Within ML-DFT (r2SCAN), the interface between Zr3Mn and ZrO2 (remark: a learned potential made the glass; this method failed a lab check) is found to have a Φm,eff of 3.70 eV.